# Surrogate-model predictions for possibly hypothetical materials (not first-principles results)

| Crystal | Space group | Method | Remark | Result |
|---|---|---|---|---|
| amorphous HfO2–BaGa interface, with 4.5 O/nm² at the interface | - | ML-r2SCAN meta-GGA | a learned potential made the glass | work of separation with slabs frozen at the interface geometry 2.64 J/m² |
| RbYCl4 | C2/c | ML-r²SCAN and r²SCAN+rVV10 | - | high-frequency relative permittivity 2.67 |
| SrNb5Cu5Ge6 | P-3m1 | ML-HSE06 hybrid DFT | - | estimated bandgap energy 0.00 eV |
| ZnO(0001) with a Rh2Si overlayer | - | ML-r2SCAN meta-GGA | - | interfacial energy 1.02 J/m² |